Estimated by a model fitted to DFT

Calculations on the Be_Sc-Ga_Sc complex in bixbyite Sc2O3 with estimated HSE06 (remark: shallow levels aren't counted) yield a ε(0/-1) − E_V of 1.16 eV.